ML estimates for possibly hypothetical materials (not first-principles results)

Crystal  Theory  Remark  Bond length averaged over all bonds [Å]
non-crystalline Co69Al15Ta10Cr6  ML-r²SCAN  a learned potential made the glass  2.59
non-crystalline Co84Y9W7  ML-r²SCAN  a learned potential made the glass  2.62
glassy SnO2-TiO2 (30 mol% TiO2, balance SnO2)  ML-r2SCAN+rVV10  a learned potential made the glass  2.03
glassy Se65As22Sb13  ML-r2SCAN+rVV10  a learned potential made the glass  2.50
amorphous Si56B44 oxynitride with 31% N  ML-r2SCAN+rVV10  a learned potential made the glass  1.57
glassy S57Te35Sb8  ML-r2SCAN+rVV10  a learned potential made the glass  2.46
amorphous Ta46Si38H16 at 2.137 g/cm³  ML-r2SCAN+rVV10  a learned potential made the glass  2.31
amorphous Fe72Si15B8Bi5  ML-r²SCAN  a learned potential made the glass  2.55
amorphous Zr oxynitride with 11% N  ML-r2SCAN+rVV10  a learned potential made the glass  2.14
glassy Te0.79Sr0.21O0.44N0.9  ML-r2SCAN+rVV10  a learned potential made the glass  2.32
non-crystalline Ta68B15W11C6  ML-r²SCAN  a learned potential made the glass  2.82
amorphous Si77N23 at 2.279 g/cm³  ML-r2SCAN+rVV10  a learned potential made the glass  2.16
glassy Se46Te35Ag15S4  ML-r2SCAN+rVV10  a learned potential made the glass  2.67
glassy Bi2O3-Ta2O5-WO3-Nb2O5 (molar ratio 65.7:12:14.8:7.4)  ML-r2SCAN+rVV10  a learned potential made the glass  2.21
glassy Sr0.69Hf0.26P0.05O0.57N0.51  ML-r2SCAN+rVV10  a learned potential made the glass  2.45
amorphous Te88Hf12 oxide  ML-r2SCAN+rVV10  a learned potential made the glass  1.98
glassy Sn0.4Zr0.34La0.14Mg0.12O1.5N0.2  ML-r2SCAN+rVV10  a learned potential made the glass  2.18
amorphous Ge79Co21 oxide  ML-r2SCAN+rVV10  a learned potential made the glass  1.79
glassy Bi58S28Si11As3  ML-r2SCAN+rVV10  a learned potential made the glass  2.71
glassy Al2O3-HfO2-Y2O3-ZrO2 (molar ratio 51.2:33.1:6.3:9.4)  ML-r2SCAN+rVV10  a learned potential made the glass  1.96
glassy Al37H35W14P14 (2.432 g/cc)  ML-r2SCAN+rVV10  a learned potential made the glass  2.14
glassy Se37Ge36In27  ML-r2SCAN+rVV10  a learned potential made the glass  2.62
glassy ZnO-Ga2O3-WO3 (molar ratio 54.8:19:26.2)  ML-r2SCAN+rVV10  a learned potential made the glass  1.91
glassy Si0.96Y0.04O1.1N0.59  ML-r2SCAN+rVV10  a learned potential made the glass  1.71